Estimated by a model fitted to DFT

surrogate r²SCAN+rVV10 run on Ni(001)/MgSiN₂(100) stack (remark: this method failed its lab check) finished: work of separation = 2.62 J/m²
surrogate r²SCAN+rVV10 run on tetragonal FePd(001) on a cubic Ir(111) substrate finished: work of separation = 5.54 J/m²
surrogate r²SCAN+rVV10 run on orthorhombic IrSi(101) on a PbFCl-type BaHBr(001) substrate (remark: this method failed a lab check: work of separation) finished: work of separation = 0.39 J/m²
surrogate r²SCAN+rVV10 run on Fm-3m Ir(110) on P6/mmm CoSn(20-21) finished: work of separation = 3.86 J/m²
surrogate r²SCAN+rVV10 run on C15 NdPt₂(110) on a trigonal Ti₂O(011̄1) substrate finished: work of separation = 3.11 J/m²
surrogate r²SCAN+rVV10 run on cubic ScPt(110) on a rhombohedral Ba₃As₂O₈(011̄2) substrate (remark: this method failed a lab check: work of separation) finished: work of separation = 1.26 J/m²
surrogate r²SCAN+rVV10 run on C2 Ni5Ge3(110) on P63/mmc Lu(10-11) finished: work of separation = 3.73 J/m²
surrogate r²SCAN+rVV10 run on fluorite-type NiSi₂(111) on a rhombohedral KErTe₂(112̄0) substrate (remark: this method failed a lab check: work of separation) finished: work of separation = 0.79 J/m²
surrogate r²SCAN+rVV10 run on I4/mmm TiAl3(101) on Fm-3m Ca(100) finished: work of separation = 1.9 J/m²
surrogate r²SCAN+rVV10 run on hexagonal K₃P(101̄0) on a hexagonal WS₂(0001) substrate finished: work of separation = 0.44 J/m²
surrogate r²SCAN+rVV10 run on I41/amd YSi2(001) on Pm-3m LaPb3(110) finished: work of separation = 1.5 J/m²
surrogate r²SCAN+rVV10 run on CuPd(110)/TiSi(001) stack (remark: this method has passed no lab check, and failed one on pairs that react) finished: work of separation = 3.66 J/m²